Estimates, from a fitted model

# ML-estimated thermal conductivity [W/(cm K)]; ML-estimated volume per atom [Å³]
NiPdSb is 0.246, 15.63
Zn0.38Mg0.62Se is 0.0380, 24.6
EuLaO3 is 0.0348, 15.61
BHNb4O16Si2 is 0.0239, 11.89
Ca4TbAl3O10 is 0.0200, 13.04
Cd2Nd3O14Sb3 is 0.0233, 13.19
Ga0.05In0.95N is 0.428, 15.17
Fe6K7Se14 is 0.0195, 28.0